Estimates for ideal, clean interfaces

surrogate r²SCAN+rVV10 run on cubic LaNi2(100)/spinel MgSc2S4(100) interface (remark: this method failed a lab check: work of separation) finished: work of interfacial separation = 2 J/m²
surrogate r²SCAN+rVV10 run on orthorhombic YGe(001)/tetragonal PrOBr(001) interface (remark: this method failed a lab check: work of separation) finished: work of interfacial separation = 0.4 J/m²